Estimated by a model fitted to DFT

## CuZn(110) on top of Ta2Si(101) (CuAl2 type)
ML-r2SCAN+rVV10 results
remark: this method has passed no lab check, and failed one on pairs that react
separation work: 3.54 J/m²

## P63/mmc Ta3AlC2(0001) on Pnma YAlO3(001)
ML-r2SCAN+rVV10 results
remark: this method failed a lab check: work of separation
ideal work of separation (W_sep): 2.3 J/m²

## rhombohedral As(0001)/tetragonal CoPt(100) interface
ML-r2SCAN+rVV10 results
ideal work of separation (W_sep): 2.2 J/m²

## Ca(001) on top of Si3N4(10−10) (α-silicon nitride structure)
ML-r2SCAN+rVV10 results
remark: this method failed its lab check
separation work: 2.82 J/m²

## B3 BeTe(110)/orthorhombic perovskite YScO3(100) interface
ML-r2SCAN+rVV10 results
ideal work of separation (W_sep): 1.66 J/m²

## I41md NbP(101) on I-42m Ag2BaGeS4(110)
ML-r2SCAN+rVV10 results
remark: this method failed a lab check: work of separation
ideal work of separation (W_sep): 1.62 J/m²

## cubic BN(110)/rhombohedral LaAlO3(11-20) interface
ML-r2SCAN+rVV10 results
ideal work of separation (W_sep): 2.05 J/m²

## cubic LaN(100)/antifluorite Na2Te(111) interface
ML-r2SCAN+rVV10 results
ideal work of separation (W_sep): 0.38 J/m²